Q: What does ML-r2SCAN with HSE06 band edges give for a chlorine dopant on an oxygen site in O4 V1 Y1 (Cmcm) (Δμ at the growth limit of lowest defect ΔHf) (remark: further charges may be stable)?
A: The defect formation energy with EF halfway between the VBM and CBM is 0.55 eV.

Q: What does ML-r2SCAN with HSE06 band edges give for a missing oxygen atom in Na1 O3 Ta1 (R-3) (Δμ at the growth limit of lowest defect ΔHf) (remark: further charges may be stable)?
A: The defect formation energy with EF halfway between the VBM and CBM is 0.14 eV.

Task: estimate the ML-r2SCAN with HSE06 band edges result for a gallium dopant on a germanium site in orthorhombic BaGe2 (Δμ at the growth limit of lowest defect ΔHf) (remark: further charges may be stable).
Answer: defect formation energy with EF halfway between the VBM and CBM 0.53 eV

Q: What does ML-r2SCAN with HSE06 band edges give for a cobalt self-interstitial in Co1 Cu1 F5 (C2221) (Δμ at the growth limit of lowest defect ΔHf) (remark: further charges may be stable)?
A: The defect formation energy with EF halfway between the VBM and CBM is 0.66 eV.